Formula, Symmetry, Case, Theory, RPBE-calculated adsorption energy E_ads for CO [eV]
CsCl, #225, (110) facet, ML-RPBE, 0.05